To the reader: each result here is what a machine-learned model estimates the named functional would give, not a calculation or measurement. Some random noise has been added.

When the Ba(110)/MoC(10-10) (tungsten carbide structure) stack with H at 7.5 atoms per nm² between the layers (remark: not checked against measurements) is treated with surrogate r2SCAN, the interfacial work of separation is 1.43 J/m2.
Method: surrogate r2SCAN+rVV10; property: relaxed separation work; structure: Ti-ended 211 MAX-type Ti2SC(0001) covered first with Zr at 11.3 atoms per nm² and then with Cu(111) (remark: this method has passed no lab check, and failed one on pairs that react); value: 3.82 J/m2.
Q: What is the surrogate r2SCAN relaxed separation work for the Al(111)/CrB-type VB(101) junction incorporating N at 0.35 monolayer coverage (remark: not checked against measurements)? A: 2.3 J/m².
The surrogate r2SCAN work of adhesion (energy per area to part the interface into relaxed surfaces, leaving the impurity where the energy is lower) for an overlayer of NiAl(110) on antifluorite-type Li2O(110) with 13.6 atoms/nm² of S at the buried interface (remark: not checked against measurements) is 0.5 J/m2.
